Machine-learning estimates (not simulated directly)

At the ML-r²SCAN level, TiPd4O3 [I4/mmm] shows an imaginary dielectric function ε_2 (interband only) at 0.5 eV of 20.
According to ML-r²SCAN, BaMgAg [Pnma] has an imaginary dielectric function ε_2 (interband only) at 0.5 eV of 71.